# Predictions of a model fitted to DFT for possibly hypothetical materials (not simulated directly)

Compound	Space group	Case	Theory	Remark	Result
cubic Hg1 O4 Si2	F-43m	Hg–O antisite pair, charge: 0	ML-DFT-r2SCAN	-	energy to exchange two nearby atoms 6.6 eV
amorphous Ge57Se25Te18	-	-	ML-r2SCAN+rVV10	a learned potential made the glass	density 5.1 g/cm³
amorphous Hf0.7B0.3O1.85 on Si	-	-	ML-r2SCAN with hybrid band edges	a learned potential made the glass; this method failed a lab check	electron barrier 1.7 eV
O dissolved in Al at 700 K	-	-	ML-DFT-r2SCAN	-	free energy of segregation to grain boundaries -0.3 eV
Hf in Al at 800 K	-	-	ML-DFT-r2SCAN	-	free energy of segregation to grain boundaries -0.3 eV
tetragonal Cd1 Te2 Zn1	P-4m2	Cd–Zn antisite pair, charge: 0	ML-r2SCAN+rVV10	-	energy to exchange two nearby atoms 0.0 eV
Cs4SnGeH12O12	P-3	-	ML-DFT-HSE06	-	predicted band gap 5.6 eV
monoclinic Ag2 Cd2 In1(112)	C2/c	-	ML-RPBE	-	adsorption energy of O by RPBE 1.2 eV
NaF(100)/InGaSb2(100) [zincblende (110)] heterojunction	-	-	ML-r2SCAN+rVV10 with HSE06 band edges	-	valence offset (film less substrate) -5.3 eV
β-Al0.75In0.5Ga0.75O3/β-(AlxGa1−x)2O3 (x = 0.125) heterojunction, (010) orientation, at the in-plane lattice constant of β-Al1.5In0.5O3	-	-	an ML model of a dielectric-dependent hybrid+SOC	this method failed a lab check	electron barrier from the first layer into the second 0.3 eV
a-Si-Al-O-N (cation ratio Si:Al = 61:39, N/(N+O) = 0.71)	-	-	ML-DFT-r2SCAN	a learned potential made the glass	static dielectric constant 9
a-YTiSiOx (Y:Ti:Si = 35:33:32)	-	-	ML-DFT-r2SCAN	a learned potential made the glass	formation energy -3.3 eV/atom
Ti6Ba2N	P21/c	-	ML-DFT-r2SCAN	-	shear modulus 23 GPa
monoclinic Ho1 Li1 Mg1 N4 W1(010)	Pc	-	ML-DFT-r2SCAN	4f levels left out	ionization energy 4.4 eV
InxGa1−xAs (x = 0.875)/InxGa1−xSb (x = 0.25) heterojunction, (110) orientation, at the in-plane lattice constant of GaSb	-	-	ML-HSE06+SOC	this method failed a lab check	electron barrier from the first layer into the second 0.9 eV
BeCu deposited on 4H-SiC(000-1)	-	-	ML-DFT-r2SCAN	-	interface energy 2.0 J/m²